compound & symmetry & method & E$_{form}$ [eV atom⁻¹] \\
\hline
Al8CuAs2 & Cm & ML-DFT (r2SCAN) & -0.1 \\
HfN$_{4}$O$_{12}$ & P2$_{1}$/c & ML-r2SCAN+rVV10 & -0.9 \\
Ni6Mg3As4S12 & R3 & ML-hybrid DFT (HSE06) & -0.7 \\
La4CoAu & C2/c & ML-DFT (r2SCAN) & -0.3 \\